Surrogate-model predictions

According to ML-predicted HSE06, one Be atom in place of a host Al atom paired with Zr occupying one Al site at nearest-neighbour distance in α-Al2O3 (R-3c) (remark: shallow levels aren't counted) has a charge transition level (0/-1) below the conduction band minimum of 1.53 eV.